Properties predicted by machine learning (not calculations):

Task: estimate the ML-r2SCAN+rVV10 result for HfAs$_{28}$I$_{3}$F$_{7}$ (Pmmm, no. 47).
Answer: cell volume per atom 23.8 Å3/atom

Q: What does ML-r2SCAN meta-GGA give for Ti3Ge3Mo6N4 (Imm2)?
A: The cell volume per atom is 12.8 Å3/atom.

Task: estimate the ML-r2SCAN+rVV10 result for Ge$_{10}$H$_{20}$I$_{8}$S$_{4}$ (P$\bar{1}$, no. 2).
Answer: cell volume per atom 21.3 Å3/atom

Q: What does ML-r2SCAN meta-GGA give for Cu$_{5}$Ga$_{2}$Te$_{2}$ (Cmce, no. 64)?
A: The cell volume per atom is 17.6 Å3/atom.

Q: What does ML-r2SCAN+rVV10 give for Fr$_{3}$CsPa$_{4}$Cl$_{24}$ (C2/c, no. 15)?
A: The cell volume per atom is 33.9 Å3/atom.

Task: estimate the ML-r2SCAN+U result for AlVO$_{4}$ (R$\bar{3}$, no. 148).
Answer: cell volume per atom 17.4 Å3/atom

Task: estimate the ML-r2SCAN+rVV10 result for Pa$_{7}$IrBr$_{14}$N$_{2}$O$_{8}$ (C2/m, no. 12).
Answer: cell volume per atom 24.0 Å3/atom

Q: What does ML-r2SCAN meta-GGA give for LaCeCo$_{8}$B$_{2}$ (P6/mmm, no. 191)?
A: The cell volume per atom is 12.7 Å3/atom.